1. ZnRh6Co2 (Immm), Zn and Rh on each other's sites, charge: 0: ML-r2SCAN energy to exchange two nearby atoms 0.01 eV
2. 1L PtS2 contacted by NiTe2: ML-r2SCAN+rVV10 unrelaxed work of separation 0.30 J/m²
3. In0.4375Ga0.5625As0.4375Sb0.5625/AlGaSb (Al content 31.25%) interface, (001) orientation, at the in-plane lattice constant of GaSb: ML-HSE06 + SOC (remark: this method failed a lab check) electron barrier from the first layer into the second 0.75 eV
4. HfLuBa2HO5(011) surface (Pma2): ML-r2SCAN surface energy 1.01 J/m2
5. InGaAs (In content 87.5%)/AlGaAs (Al content 93.75%) interface, (001) orientation, at the in-plane lattice constant of In0.25Al0.75As: ML-HSE06 + SOC (remark: this method failed a lab check) hole barrier from the first layer into the second 0.65 eV
6. CdK2O2(112) surface (I4/mmm): ML-r2SCAN+rVV10 surface energy 0.44 J/m2
7. ordered Mg0.5Zn0.5Se (P-4m2), for T = 300 K: ML-r2SCAN isotopically pure lattice thermal conductivity 15.4 W/(m K)
8. ordered TlIn0.5Ga0.5I2 (P2/m): ML-r2SCAN+rVV10 hole mass 0.292 m_e
9. YTcLiSi2 (Amm2): ML-r2SCAN formation energy -0.63 eV/atom
10. amorphous Zr92Ti8 oxide: ML-r2SCAN+rVV10 (remark: a learned potential made the glass) formation energy -3.64 eV/atom
11. CaAg2SiO4 (I-4): ML-HSE06 estimated band gap 2.31 eV
12. GaSb/Al0.375Ga0.625Sb on InAs(001): ML-HSE06 + SOC (remark: this method failed a lab check) electron barrier from the first layer into the second 0.30 eV